Machine-learning estimates, not calculations

{"formula": "Pm-3m PaIr₃(110) deposited on I4/mcm Ni₂B(211)", "xc": "ML-predicted r2SCAN+rVV10", "work of separation W_sep [J m⁻²]": 4.5}